Estimates only: a machine-learned model predicted what each named method would give, and no value below is a calculation or measurement. Some random noise has been added.

System: C incorporated on the N sublattice next to interstitial Li in gallium nitride; functional: ML-predicted hybrid DFT (HSE06); E_bind (neutral pair from neutral constituents, energy released on pairing): about 3.2 eV.
We consider Re on In's site next to interstitial Co in zinc-blende InP (F-43m), for which the ML-predicted hybrid DFT (HSE06) pair binding energy for neutral defects (isolated defects minus complex) is about 1.5 eV.
With exchange and correlation described by ML-predicted hybrid DFT (HSE06), the binding energy of the complex (neutral pair from neutral constituents, positive means attraction) for Ti on Si's site next to interstitial C in 4H-SiC (P63mc) is 1.0 eV.
System: the O_{As}–Li_{Al} complex in Al1 As1; functional: ML-predicted hybrid DFT (HSE06); E_bind (neutral defects, isolated defects minus complex): 2.51 eV.
ML-predicted hybrid DFT (HSE06) predicts the pairing energy (> 0 is attractive) for neutral defects for the complex formed by a vanadium interstitial and a scandium dopant on a germanium site in α-quartz GeO₂ to be 5.6 eV.
We consider the Ta-Re pair (Ta_{i}–Re_{Ga}) in gallium antimonide (GaSb), for which the ML-predicted hybrid DFT (HSE06) binding energy of the complex for neutral pair from neutral constituents (positive = bound) is 2.0 eV.
Property: Eb for neutral defects (energy cost of separating the pair); system: a pair made of gold in an interstitial position and tellurium substituting for arsenic in AlAs; ML-predicted hybrid DFT (HSE06) value: 1.1 eV.
ML-predicted hybrid DFT (HSE06) | a Nb–Pd defect pair (Nb_{i}–Pd_{i}) in zinc-blende ZnS (F-43m, #216) | Eb (positive means attraction) for neutral defects | about 1.6 eV
Within the ML-predicted hybrid DFT (HSE06) approximation, the binding energy (positive if they attract) (between neutral defects) for a Mo–Mo defect pair (Mo_W–Mo_i) in tungstenite (WS2) (P6_3/mmc) takes the value 0.7 eV.
With the ML-predicted hybrid DFT (HSE06) functional, the pair binding energy for neutral defects (energy released on pairing) for Mg substituting for Ti next to vanadium substituting for Ti in anatase (titanium dioxide) works out to 3.84 eV.
Density functional theory with ML-predicted hybrid DFT (HSE06) puts the binding energy (positive if they attract) (between neutral defects) for a B–Nb defect pair (B(Zr)–Nb(Si)) in zircon-type ZrSiO4 at 5.5 eV.
Within the ML-predicted hybrid DFT (HSE06) approximation, the E_bind (energy cost of separating the pair) for neutral defects for the ruthenium-arsenic pair (RuTi–AsO) in anatase titanium dioxide takes the value 1.4 eV.
The short answer is that the ML-predicted hybrid DFT (HSE06) pairing energy (neutral pair from neutral constituents, isolated defects minus complex) for a Si–Cl defect pair (SiLa–ClO) in rhombohedral perovskite LAO is about 1.99 eV.
